# Values estimated by a neural network for possibly hypothetical materials (not calculations)

## Nb3Rh/Ge(110)
ML-DFT (r2SCAN) results
specific interfacial energy: 0.5 J m⁻²

## junction between InAs1−xSbx (x = 0.125) and InP1−xSbx (x = 0.375), strained to In0.3125Ga0.6875Sb (001)
ML-HSE06 + spin-orbit coupling results
remark: this method failed a lab check
Ec(InP0.625Sb0.375) - Ec(InAs0.875Sb0.125): 0.4 eV

## Bi4Cu8O4S7 (P2/m)
ML-r²SCAN+rVV10 results
E_form: -0.6 eV per atom

## Pd6GaAl5(105) (Immm, No. 71)
ML-DFT (r2SCAN) results
specific surface energy: 1.3 J m⁻²